ML estimates (not simulated directly).

Crystal	Space group	Functional	Result
Pm3Co4	Immm, orthorhombic	ML-r2SCAN	minimum principal-axis bare plasma energy ħω_p,min 1.20 eV
Cu16FeAl7O32	C2	ML-r2SCAN+U	ferromagnetic stabilization energy relative to the lowest competing magnetic order -4 meV per magnetic atom
KAuF4	I4/mcm, tetragonal	ML-r2SCAN shifted to the HSE06 gap	birefringence at 589 nm 0.087
Pt2AuGa3	P4/mmm, tetragonal	ML-r2SCAN	reflectance trough wavelength 540 nm
Ti2V2Mo3	C2/m	ML-r2SCAN	lowest Drude plasma frequency 3.45 eV
SnNiAl	Imma, orthorhombic	ML-r2SCAN	imaginary part of the dielectric constant due to interband transitions at 0.5 eV 43.1
Ca2TaCrC3	C2/m, monoclinic	ML-r2SCAN	Curie-Weiss temperature θCW 68 K
La2OZn3	Cm, monoclinic	ML-r2SCAN	400–700 nm absorption cross section per volume of a sphere in water in the small-particle limit 22.5 μm²/μm³
AcLaCr16O46	P1, triclinic	ML-r2SCAN	c-axis electron effective mass 13.2 mₑ
La3Si	I4/mmm, tetragonal	ML-r2SCAN	reflectivity (650 nm) 64.0 %
Ba9Sr3BeCl26	Pnma, orthorhombic	ML-r2SCAN+rVV10	average phonon frequency ⟨ω⟩ 143 1/cm
Mg4Te2I3Cl	C2, monoclinic	ML-HSE06	predicted minimum vertical gap between the valence and conduction bands 3.77 eV
Be2AlGe2AsO10	C2/c, monoclinic	ML-r2SCAN	average phonon frequency ⟨ω⟩ 501 1/cm
MnRuPd6	C2/m, monoclinic	ML-r2SCAN	largest magnetic moment from the spin density integrated over an atomic sphere 4.10 μB
Sc5ZrN6	C2/m, monoclinic	ML-r2SCAN	reflectivity (650 nm) 9.8 %
Zr5B2Rh8C2	R3m, rhombohedral	ML-r2SCAN	Young modulus 246 GPa